# Learned estimates of DFT results for possibly hypothetical materials

## Sc3Ni3C (space group Fd-3m, cubic)
ML-r2SCAN results
Debye temperature of the mean phonon frequency: 448 K